Estimated by a model fitted to DFT

compound  space group  system  method  result
c-BN  -  Ag on B's site next to interstitial Cl  ML-HSE06  reaction energy gain for Ag_B(-2) + Cl_i(+1) → Ag_B–Cl_i(-1) 2.66 eV
β-Ga2O3  -  Mo in place of one Ga atom paired with a Nb atom occupying a Ga site  ML-HSE06  complex binding energy, Mo_Ga(0) + Nb_Ga(+1) → Mo_Ga–Nb_Ga(+1) 0.21 eV
zinc-blende BAs  -  F_As-B_i pair  ML-estimated HSE06  fixed-charge binding energy for F_As(0) + B_i(+1) → F_As–B_i(+1) 2.79 eV
wurtzite ZnO  P63mc  complex of Na substituting for Zn and the I-on-O substitution at nearest-neighbour separation  estimated HSE06  binding energy for all-neutral constituents 3.35 eV
α-Al2O3  -  nearest-neighbour configuration of the N interstitial and the Cl_O substitutional defect  ML-predicted HSE06  binding energy when E_F lies at the valence band's top -0.63 eV
c-In2O3  -  Y_In-H_i complex  ML-predicted HSE06  binding energy (positive if they attract) (Y_In(0) + H_i(+1) → Y_In–H_i(+1)) 0.1 eV
HfZrO4  Pc  single Sr atom replacing Hf directly beside the Na_Hf substitutional defect, an ordered alloy  ML-estimated HSE06  complex binding energy with E_F at the conduction band's bottom -0.81 eV
InGaZnO4  P2/m  nearest-neighbor pair of Y substituting for In and Mg in place of one In atom, an ordered alloy  ML-estimated HSE06  binding energy, neutral complex from neutral partners 0.13 eV
bulk 2H-WSe2  -  Se vacancy next to one Mg atom in place of a host W atom  ML-predicted HSE06  binding energy of the -1 complex 1.07 eV
zinc-blende AlAs  F-43m  Ba_Al-Be_i complex  surrogate HSE06  binding energy at E_F = mid-gap 1.43 eV
monoclinic HfO2  P21/c  nearest-neighbour pair of Te at a site normally held by O and one Cr atom in an interstitial position  estimated HSE06  binding energy (positive if they attract) (between neutral defects) 0.75 eV
wurtzite GaN  P63mc  As_Ga-B_Ga complex  ML-predicted HSE06  binding energy (positive if they attract) (As_Ga(+2) + B_Ga(0) → As_Ga–B_Ga(+2)) 0.21 eV
α-quartz SiO2  -  one Sn atom in place of a host Si atom with an extra C atom between lattice sites as its nearest neighbour  ML-estimated HSE06  binding energy (positive if they attract) (Fermi level at the conduction band's bottom) 0.13 eV
diamond  -  first-neighbour pair formed by one Ge atom in place of a host C atom and the Nb-on-C substitution  surrogate HSE06  complex binding energy with E_F at mid-gap -1.22 eV
2H-AlN  -  In atom occupying an Al site beside Hf substituting for Al  ML-estimated HSE06  binding energy (positive if they attract) (Hf_Al(-1) + In_Al(0) → Hf_Al–In_Al(-1)) 0.45 eV
zircon-type HfSiO4  -  Ge_Hf substitutional defect with one Si atom in place of a host Hf atom as its nearest neighbour  estimated HSE06  binding energy (positive if they attract) (between neutral defects) 0.29 eV